Calculated results with some random noise added

We ran approximate HSE06 on the N_O substitutional defect next to Sc on the Hf sublattice in polar orthorhombic HfO2 and found that its binding energy (positive if they attract) (N_O(+4) + Sc_Hf(-1) → N_O–Sc_Hf(+3)) is 1.61 eV.
We ran approximate HSE06 on a complex of Ga at a Si site and a Cu atom at an interstitial site in diamond cubic Si (Fd-3m) and found that its pair binding energy for a Fermi level at the valence band's top is 0.46 eV.
We ran approximate HSE06 on a vacant Si site beside a C atom occupying a Si site in β-Si3N4 (remark: the host may rearrange around C_Si–v_Si(-2); C_Si–v_Si can rearrange into a lower defect; v_Si can rearrange into a lower defect) and found that its binding energy for C_Si(0) + v_Si(-2) → C_Si–v_Si(-2) is 0.94 eV.
When a complex of substitutional Al on the Y site and substitutional Ge on the Y site at nearest-neighbour separation in cubic Y2O3 (Ia-3) is calculated with approximate HSE06 (remark: some electrons of Al_Y–Ge_Y(-3) may be the host's own; some electrons of Ge_Y(-3) may be the host's own), the complex binding energy, Al_Y(0) + Ge_Y(-3) → Al_Y–Ge_Y(-3) is -0.05 eV.
We ran approximate HSE06 on the O_N-O_N pair in h-BN (P63/mmc) and found that its stabilization energy of the pair in O_N(+1) + O_N(+1) → O_N–O_N(+2) is -1.77 eV.
We ran approximate HSE06 on substitutional Ge on the Al sublattice next to substitutional Y on the Al sublattice in wurtzite AlN and found that its binding energy of the complex formed via Ge_Al(+1) + Y_Al(0) → Ge_Al–Y_Al(+1) is -0.32 eV.
We ran approximate HSE06 on a vacant titanium site beside fluorine on the oxygen site in anatase TiO2 and found that its pair binding energy (F_O(+1) + v_Ti(-4) → F_O–v_Ti(-3)) is 1.18 eV.
When a complex of Si on the Al sublattice and one C atom in place of a host O atom at nearest-neighbour separation in α-Al2O3 is calculated with approximate HSE06, the binding energy (positive if they attract) (C_O(0) + Si_Al(+1) → C_O–Si_Al(+1)) is 1.19 eV.
We ran approximate HSE06 on a single As atom replacing N and a vacancy left by a missing Ga atom on neighbouring sites in wurtzite GaN (P63mc) (remark: As_N–v_Ga can rearrange into a lower defect) and found that its pair binding energy at total charge -1 is 3.33 eV.
When S on the As sublattice in the first coordination shell of substitutional Ga on the As site in zinc-blende GaAs is calculated with approximate HSE06, the energy gain upon Ga_As(-1) + S_As(+1) → Ga_As–S_As(0) is 0.84 eV.
When Mg on Sc's site next to Si on Sc's site in cubic Sc2O3 is calculated with approximate HSE06, the binding energy for Mg_Sc(0) + Si_Sc(+1) → Mg_Sc–Si_Sc(+1) is 1.02 eV.
We ran approximate HSE06 on N substituting for C paired with substitutional S on the C sublattice in 4H-SiC and found that its energy gain upon N_C(+1) + S_C(+2) → N_C–S_C(+3) is -0.58 eV.
We ran approximate HSE06 on the Al_Zr-Sc_Hf pair in HfZrO4 (Pc) (an ordered alloy) (remark: the host may rearrange around Al_Zr–Sc_Hf(0); Al_Zr–Sc_Hf can rearrange into a lower defect) and found that its charge-neutral pair binding energy is 1.1 eV.
We ran approximate HSE06 on Al replacing a Zn atom next to a S_O substitution in wurtzite ZnO and found that its energy released by the reaction Al_Zn(+1) + S_O(0) → Al_Zn–S_O(+1) is -0.47 eV.
When a nearest-neighbor pair of a H atom at an interstitial site and P in place of one Ge atom in SiGe, ordered as zinc blende (the real alloy is random) is calculated with approximate HSE06, the binding energy for E_F pinned at mid-gap is 1 eV.
We ran approximate HSE06 on a single F atom replacing O paired with Hf occupying one Ge site at nearest-neighbour distance in quartz-type GeO2 and found that its binding energy of the neutral pair is 0.07 eV.